## R-3m CdCl2(0001) on Pm-3m LaAlO3(110)
ML-r2SCAN+rVV10 results
remark: this method failed a lab check
work of separation: 0.3 J/m²

## germanium(111) on Cu2CdSiTe4(001)
ML-r2SCAN+rVV10 results
remark: this method failed a lab check
work of separation: 0.9 J/m²